Machine-learning estimates for possibly hypothetical materials.

With ML-r²SCAN, we obtain for Sr12Zn2GaNi9 in Pm an E$_{form}$ of -0.07 eV per atom.